Estimates for ideal, clean interfaces

ML-predicted r²SCAN+rVV10 run on NbAs(103) covered by Ni₂Ge(001) finished: work of separation = 2.83 J/m2
ML-predicted r²SCAN+rVV10 run on Fd-3m MgAl2O4(110) on P-43m Cu3VSe4(110) finished: work of separation = 1 J/m2
ML-predicted r²SCAN+rVV10 run on NiSi₃P₄(100) covered by Pt₂B(0001) (remark: this method failed a lab check: work of separation) finished: work of separation = 2.65 J/m2
ML-predicted r²SCAN+rVV10 run on Ti(0001)/Al₂O₃(100) (β-gallia structure) interface (remark: this method failed a lab check: a work of adhesion's change between two substrates) finished: work of separation = 1.28 J/m2
ML-predicted r²SCAN+rVV10 run on R-3m Ca2PI(0001) on Fm-3m RbI(110) finished: work of separation = 0.26 J/m2
ML-predicted r²SCAN+rVV10 run on Hf₅Te₄(110) covered by Y₂BiO₂(001) finished: work of separation = 1.49 J/m2
ML-predicted r²SCAN+rVV10 run on HfRu(111) covered by V₃Sb(111) finished: work of separation = 4.61 J/m2
ML-predicted r²SCAN+rVV10 run on hexagonal CdS(0001)A covered by Ti₂GaC(0001) (remark: this method failed a lab check: work of separation) finished: work of separation = 3.78 J/m2
ML-predicted r²SCAN+rVV10 run on Pnma Ir2Si(010) on I41md TaAs(103) finished: work of separation = 2.73 J/m2
ML-predicted r²SCAN+rVV10 run on ZrS₃(001) covered by Rh₂O₃(100) finished: work of separation = 1.08 J/m2
ML-predicted r²SCAN+rVV10 run on Ca₂PI(101̄4) covered by PdAs₂(110) (remark: this method failed a lab check: work of separation) finished: work of separation = 0.84 J/m2
ML-predicted r²SCAN+rVV10 run on YGe₃(010) covered by In(110) finished: work of separation = 1.59 J/m2